| crystal | symmetry | case | functional | remark | result |
|---|---|---|---|---|---|
| Au2AlGe3 | Pnma | (100) surface | ML-DFT (PBEsol) | - | surface energy σ 0.86 J/m² |
| Li₈Mg₃B₃C₁₈ | P4/mbm, #127 | - | ML-DFT (r2SCAN) | - | predicted Eg 0.00 eV |
| Cc bismuth scandate (010) on a P6̄c2 BaTiSi₃O₉ (0001) substrate | - | - | ML-r2SCAN+rVV10 with HSE06 band edges | - | band offset VBM(film) − VBM(substrate) 0.59 eV |
| amorphous Si11Sb4Te85 | - | - | ML-r2SCAN+D3 | a learned potential made the glass | energy of formation 0.08 eV/atom |
| La₃Zr₁₂Pd₃C₂N | R3, #146 | - | ML-DFT (r2SCAN) | - | predicted Eg 0.00 eV |
| P6₃mc cadmium sulfide (101̄0) with a Pm3̄m YZn (100) overlayer | - | - | ML-r2SCAN+rVV10 with HSE06 band edges | this method failed a lab check | Schottky barrier Φn -0.05 eV |
| Na8Fe4O11 | P21/c | - | ML-r2SCAN+U | - | formation energy from the elements -1.68 eV/atom |
| Nd₂O₂Te | I4/mmm, #139 | - | ML-DFT (r2SCAN) | - | average electron effective mass 1.98 m_0 |
| a-Si₉C₆₈H₂₃ (at.%, 1.890 g/cc) | - | - | ML-r2SCAN+rVV10 | a learned potential made the glass | formation energy E_f 0.32 eV/atom |
| CuZn (110) in contact with lithium phosphate (110) | - | - | ML-r2SCAN+rVV10 with HSE06 band edges | - | Schottky barrier Φn 4.79 eV |
| Li2CoGa | F-43m | - | ML-DFT (PBEsol) | - | G-modulus 40.7 GPa |
| LaAlWO6 | I-4 | - | ML-HSE06, on the structure from B3LYP | - | ε∞ (HSE06) 3.83 |